Li3MnAl3O7 (R-3m) / ML-r²SCAN+U / bulk modulus 155 GPa
orthorhombic intermetallic Zr$_6$AuRh$_5$ (No. 71) / ML-r²SCAN / bulk modulus 168 GPa
orthorhombic Nb$_3$Fe$_{14}$Si$_{21}$Ag$_5$ (No. 26) / ML-r²SCAN / bulk modulus 157 GPa
monoclinic Ba$_2$Ca$_3$MgSb$_3$P (No. 5) / ML-r²SCAN+rVV10 / bulk modulus 37.5 GPa
orthorhombic SiLaNi$_{10}$ (No. 47) / ML-r²SCAN / bulk modulus 174 GPa
orthorhombic intermetallic Sr$_4$Ca$_7$LaAu$_8$ (No. 47) / ML-PBEsol / bulk modulus 40.5 GPa
Y14Ge4Sb (Pmmm) / ML-r²SCAN / bulk modulus 57 GPa
orthorhombic strontium cobalt oxide (SrCo$_2$O$_4$) (No. 33) / ML-r²SCAN / bulk modulus 81 GPa
hexagonal palladium aluminum oxide (PdAlO$_2$) (No. 194) / ML-PBEsol / bulk modulus 209 GPa
monoclinic intermetallic TiNb$_5$Tc$_4$ (No. 12) / ML-r²SCAN / bulk modulus 229 GPa
rhombohedral thallium lead indium selenide (TlPb$_2$InSe$_4$) (No. 160) / ML-r²SCAN / bulk modulus 40.3 GPa
rhombohedral holmium tungsten oxide (Ho$_2$W$_3$O$_{12}$) (No. 167) / ML-r²SCAN / bulk modulus 44.7 GPa
cubic intermetallic Sc$_2$RuGa (No. 225) / ML-r²SCAN / bulk modulus 123 GPa
LaIBrF (R3m) / ML-r²SCAN+rVV10 / bulk modulus 24.6 GPa
orthorhombic In$_3$Ni$_3$Bi$_3$Te$_6$Se$_2$ (No. 59) / ML-r²SCAN / bulk modulus 45.0 GPa
rhombohedral Mn$_3$Y$_2$Te$_3$O$_{18}$ (No. 155) / ML-r²SCAN+rVV10 / bulk modulus 133 GPa